Estimates, from a fitted model

Columns: ML-estimated bulk modulus B [GPa]; ML-estimated highest phonon frequency [meV]; ML-estimated Debye temperature [kelvin]; ML-estimated melting point T_m [K]; ML-estimated total thermal conductivity [W/(m K)]
Ca3In2O6: 121, 81, 406, 2000, 4.11
Be3IrO: 207, 97, 489, 1900, 22.4
RbAlCl4: 11.0, 60, 166, 550, 0.77
LuTi: 67, 21, 234, 1700, 16.7
Rb2CoPb2Br8: 13.5, 24, 118, 670, 0.376
NaH6C3O6S: 20.1, 360, 327, 480, 1.67
Fe8NbZr3: 163, 42, 420, 1800, 12.7
Ni2SnO4: 189, 86, 494, 2100, 11.1